# Surrogate-model predictions for real and hypothetical materials (not calculations)

We ran ML-DFT-HSE06 on O_F in cubic calcium nitride fluoride (#227) (remark: further charges may be stable) and found that its charge-state transition level (0/-) referenced to the VBM is 0.63 eV.
We ran ML-DFT-HSE06 on Au_As in triclinic FeSi4As4 (#1) (remark: further charges may be stable) and found that its charge-state transition level (0/-) referenced to the VBM is 0.96 eV.
When Al on C's site in SiC (R3m) is calculated with ML-DFT-HSE06 (remark: further charges may be stable), the charge-state transition level (0/-) referenced to the VBM is 2.15 eV.
We ran ML-r²SCAN with HSE06 band edges on Nb on Mo's site in Mg2Mo3O8 (P63mc) (remark: further charges may be stable) and found that its charge-state transition level (0/-) referenced to the VBM is 1.77 eV.
When O vacancy in LuY7O12 (C2/c) is calculated with ML-r²SCAN with HSE06 band edges (remark: further charges may be stable), the charge-state transition level (0/-) referenced to the VBM is 5.40 eV.
When V on B's site in SrB2O4 (Pbcn) is calculated with ML-r²SCAN with HSE06 band edges (remark: further charges may be stable), the charge-state transition level (0/-) referenced to the VBM is 5.21 eV.
We ran ML-r²SCAN with HSE06 band edges on V_N in rhombohedral indium mononitride (#160) (remark: further charges may be stable) and found that its charge-state transition level (0/-) referenced to the VBM is 1.09 eV.
When C_N in orthorhombic Mg2GaSbN4 (#31) is calculated with ML-DD-RSH-CAM (remark: further charges may be stable), the charge-state transition level (0/-) referenced to the VBM is 2.33 eV.
We ran ML-r²SCAN+rVV10 with HSE06 band edges on Cd_Sm in orthorhombic CsSmCdTe3 (#63) (remark: further charges may be stable; 4f levels left out) and found that its charge-state transition level (0/-) referenced to the VBM is 0.41 eV.
When V_O in monoclinic trilithium niobate (#15) is calculated with ML-r²SCAN with HSE06 band edges (remark: further charges may be stable), the charge-state transition level (0/-) referenced to the VBM is 4.75 eV.
We ran ML-r²SCAN with HSE06 band edges on P_O in tetragonal magnesium orthogermanate (#139) (remark: further charges may be stable) and found that its charge-state transition level (0/-) referenced to the VBM is 2.97 eV.
We ran ML-r²SCAN+rVV10 with HSE06 band edges on C on Bi's site in Ca6Bi2AsP (P21/c) (remark: further charges may be stable) and found that its charge-state transition level (0/-) referenced to the VBM is 0.74 eV.
We ran ML-DFT-HSE06 on Cl_Se in rhombohedral Cd4SeS3 (#160) (remark: further charges may be stable) and found that its charge-state transition level (0/-) referenced to the VBM is 2.01 eV.
We ran ML-r²SCAN with HSE06 band edges on W on Ta's site in Li7TaO6 (R3) (remark: further charges may be stable) and found that its charge-state transition level (0/-) referenced to the VBM is 4.76 eV.
We ran ML-DFT-HSE06 on Sb_Sn in hexagonal La3CuSnSe7 (#173) (remark: further charges may be stable) and found that its charge-state transition level (0/-) referenced to the VBM is 1.32 eV.
We ran ML-DFT-HSE06 on interstitial P in Ca5VP4 (R-3m) (remark: further charges may be stable) and found that its charge-state transition level (0/-) referenced to the VBM is 0.74 eV.
When Fe_Si in hexagonal BaGeSi3O9 (#188) is calculated with ML-r²SCAN with HSE06 band edges (remark: further charges may be stable), the charge-state transition level (0/-) referenced to the VBM is 2.37 eV.
When Co on P's site in BiP (P21) is calculated with ML-r²SCAN with HSE06 band edges (remark: further charges may be stable), the charge-state transition level (0/-) referenced to the VBM is 0.26 eV.
When N_S in trigonal Ac2SeS2 (#164) is calculated with ML-r²SCAN+rVV10 with HSE06 band edges (remark: further charges may be stable), the charge-state transition level (0/-) referenced to the VBM is 0.96 eV.
We ran ML-r²SCAN+rVV10 with HSE06 band edges on Rb_Se in tetragonal RbKNa2Se2 (#99) (remark: further charges may be stable) and found that its charge-state transition level (0/-) referenced to the VBM is 3.11 eV.
When Ti on V's site in WV2TeO8 (P21/c) is calculated with ML-r²SCAN with HSE06 band edges (remark: further charges may be stable), the charge-state transition level (0/-) referenced to the VBM is 1.17 eV.
When Nb_Mo in triclinic NdMoO4Br (#2) is calculated with ML-r²SCAN with HSE06 band edges (remark: further charges may be stable; 4f levels left out), the charge-state transition level (0/-) referenced to the VBM is 0.82 eV.
When a vanadium atom occupying a bismuth lattice site in orthorhombic bismuth orthoniobate (#20) is calculated with ML-DFT-HSE06 (remark: further charges may be stable), the charge-state transition level (0/-) referenced to the VBM is 3.10 eV.
We ran ML-r²SCAN with HSE06 band edges on K_Ba in rhombohedral Ba3Tm4O9 (#146) (remark: further charges may be stable; 4f levels left out) and found that its charge-state transition level (0/-) referenced to the VBM is 0.77 eV.
When N_O in tetragonal silicon(IV) oxide (#92) is calculated with ML-r²SCAN with HSE06 band edges (remark: further charges may be stable), the charge-state transition level (0/-) referenced to the VBM is 3.74 eV.
We ran ML-DFT-HSE06 on Li_Zn in monoclinic Zn2TeSe (#8) (remark: further charges may be stable) and found that its charge-state transition level (0/-) referenced to the VBM is 0.03 eV.
When H_i in orthorhombic Li7Y4MnGa7Se14 (#36) is calculated with ML-r²SCAN+rVV10 with HSE06 band edges (remark: further charges may be stable), the charge-state transition level (0/-) referenced to the VBM is 0.61 eV.
We ran ML-DD-RSH-CAM on Br_O in tetragonal barium indium oxide (#121) (remark: further charges may be stable) and found that its charge-state transition level (0/-) referenced to the VBM is 3.58 eV.
When Vac_O in triclinic SrPdVO5 (#2) is calculated with ML-r²SCAN with HSE06 band edges (remark: further charges may be stable), the charge-state transition level (0/-) referenced to the VBM is 1.29 eV.
We ran ML-DD-RSH-CAM on V_Se in monoclinic AgBTeSe (#9) (remark: further charges may be stable) and found that its charge-state transition level (0/-) referenced to the VBM is 1.10 eV.
When F_i in tetragonal BaSr2F6 (#139) is calculated with ML-r²SCAN with HSE06 band edges (remark: further charges may be stable), the charge-state transition level (0/-) referenced to the VBM is 2.02 eV.
When Si_N in rhombohedral calcium carbodiimide (#166) is calculated with ML-DD-RSH-CAM (remark: further charges may be stable), the charge-state transition level (0/-) referenced to the VBM is 3.71 eV.